# Estimates from a network trained on simulations for real and hypothetical materials

At the ML-r2SCAN+rVV10 level, the (11-20) surface plane of BaSrNiGe (R3m) shows a γ_surf of 0.6 J m⁻².
At the ML-DFT (LDA) level, the (21-30) surface plane of ScIn2N3 (P6_3mc) shows a γ_surf of 1.6 J m⁻².
According to ML-r2SCAN+rVV10, the (112) surface of YZrAu4 (P4/mmm) has a γ_surf of 1.6 J m⁻².
At the ML-r2SCAN+rVV10 level, the (101) surface plane of Ca4CrCoH3O5 (Pmn2_1) shows a γ_surf of 1.1 J m⁻².
According to ML-DFT-PBEsol, the (331) surface of Ac2FeIn (Fm-3m) has a γ_surf of 0.7 J m⁻².
At the ML-r2SCAN+rVV10 level, the (201) surface plane of Ba3Ra9Te4S2O6 (C2/m) shows a γ_surf of 0.5 J m⁻².
At the ML-DFT (r2SCAN) level, the (102) surface plane of RbCrO3Cl (P2_1/c) shows a γ_surf of 0.1 J m⁻².
At the ML-r2SCAN+rVV10 level, the (110) surface plane of CsZnUTe3 (Cmcm) shows a γ_surf of 0.4 J m⁻².
According to ML-r2SCAN+rVV10, the (20-21) surface of MgSb (P63/mmc) has a γ_surf of 0.6 J m⁻².
At the ML-DFT (r2SCAN) level, the (20-1) surface of Sc6AsS5 (C2/m) shows a γ_surf of 0.8 J m⁻².
At the ML-DFT (r2SCAN) level, the (010) surface plane of Li6Fe5CoSb6 (C222) shows a γ_surf of 0.4 J m⁻².
According to ML-r2SCAN+rVV10, the (201) surface of SrCuSi (P213) has a γ_surf of 1.1 J m⁻².
At the ML-DFT (r2SCAN) level, the (310) surface plane of Ac2ZrN2S2 (I4/mmm) shows a γ_surf of 1.0 J m⁻².
According to ML-DFT-PBEsol, the (11-22) surface plane of HfBeGe (P-6m2) has a γ_surf of 2.2 J m⁻².
At the ML-DFT (r2SCAN) level, the (13-1) surface plane of Ag2GeTe2Se (Cc) shows a γ_surf of 0.3 J m⁻².
According to ML-DFT (r2SCAN), the (130) surface plane of Sr4AgF10 (C2/m) has a γ_surf of 0.5 J m⁻².